Surrogate-model predictions

Within ML-r2SCAN+rVV10, MgI2 (0001)/SiO2 (101) (P4_12_12) is found to have a work of separation of 0.41 J/m².

YSb (100)/Ta2B (211) was studied in ML-r2SCAN+rVV10, where its work of separation equals 2.41 J/m².